Predictions of a model fitted to DFT for known or invented materials (not simulated directly)

## film of niobium iron antimonide (110) (F-43m) on lead selenide (110) (Fm-3m)
ML-r2SCAN+rVV10 with HSE06 band edges results
valence offset (film less substrate): 0.21 eV

## film of tin telluride (110) (Fm-3m) on carbon(110) (Fd-3m)
ML-r2SCAN+rVV10 with HSE06 band edges results
valence offset (film less substrate): 1.35 eV

## film of potassium sulfate (100) (Pnma) on Cu2ZnGeTe4(100) (I-4), fit 2
ML-r2SCAN+rVV10 with HSE06 band edges results
valence offset (film less substrate): -2.09 eV

## I-42d AgAlS2(110) on Fddd Ag2SO4(111)
ML-r2SCAN+rVV10 with HSE06 band edges results
valence offset (film less substrate): 0.83 eV

## film of beryllium oxide (10-10) (P63mc) on Ca3SnO(100) (Pm-3m)
ML-r2SCAN+rVV10 with HSE06 band edges results
valence offset (film less substrate): -6.43 eV

## Fm-3m Be2C(111) on F-43m ZnTe(110)
ML-r2SCAN+rVV10 with HSE06 band edges results
valence offset (film less substrate): 0.71 eV

## film of cesium lead bromide (110) (Pm-3m) on K3OI(110) (Pm-3m)
ML-r2SCAN+rVV10 with HSE06 band edges results
valence offset (film less substrate): -0.73 eV

## film of silver thioarsenate (010) (Pmn21) on Ba2ZrO4(001) (I4/mmm)
ML-r2SCAN+rVV10 with HSE06 band edges results
valence offset (film less substrate): 0.52 eV